Rough figures, taken from calculations and perturbed at random

baddeleyite (zirconium oxide), nearest-neighbor Si_Zr–Ca_Zr pair / approximate HSE06 hybrid DFT (remark: some electrons of Ca_Zr–Si_Zr(-3) may be the host's own) / transition level above valence band (-2/-3) 5.43 eV
Cu2O in Pn-3m, Mg on Cu's site / approximate HSE06 hybrid DFT / transition level above valence band (+1/0) 1.36 eV
gallium(III) phosphide, nearest-neighbor V_Ga–Zn_Ga pair / approximate HSE06 hybrid DFT (remark: Zn_Ga–v_Ga(-1) can rearrange into a lower defect; the host may rearrange around Zn_Ga–v_Ga(-1); the host may rearrange around Zn_Ga–v_Ga(-2); Zn_Ga–v_Ga can rearrange into a lower defect) / transition level above valence band (-1/-2) 1.12 eV
cubic yttrium(III) oxide in Ia-3, #206, nearest-neighbor N_O–N_O pair / approximate HSE06 hybrid DFT / transition level above valence band (+1/-2) 3.09 eV
h-boron nitride, nearest-neighbor V_B–C_N pair / approximate HSE06 hybrid DFT (remark: C_N–v_B(+2) can rearrange into a lower defect; C_N–v_B(+1) can rearrange into a lower defect; C_N–v_B can rearrange into a lower defect) / transition level above valence band (+2/+1) 2.4 eV
silicon, nearest-neighbor S_Si–P_Si pair / approximate HSE06 hybrid DFT / transition level above valence band (+1/0) 1.16 eV
monoclinic hafnium dioxide, nearest-neighbor Si_Hf–La_Hf pair / approximate HSE06 hybrid DFT (remark: the host may rearrange around La_Hf–Si_Hf(+2)) / transition level above valence band (+2/0) 0.43 eV
α-Al2O3 in R-3c, N on O's site next to a vacancy of Al / approximate HSE06 hybrid DFT (remark: N_O–v_Al(-4) may not be converged; N_O–v_Al can rearrange into a lower defect) / transition level above valence band (-3/-4) 3.96 eV
sinoite (disilicon dinitride oxide), nearest-neighbor H_i–P_Si pair / approximate HSE06 hybrid DFT / transition level above valence band (0/-2) 5.51 eV
wurtzite AlN in P63mc, S on N's site next to a vacancy of Al / approximate HSE06 hybrid DFT (remark: S_N–v_Al can rearrange into a lower defect) / transition level above valence band (0/-1) 1.61 eV
beta-silicon nitride, Si_N / approximate HSE06 hybrid DFT / transition level above valence band (+1/-1) 3.05 eV
diamond (carbon), nearest-neighbor C_i–B_C pair / approximate HSE06 hybrid DFT / transition level above valence band (-1/-2) 5.56 eV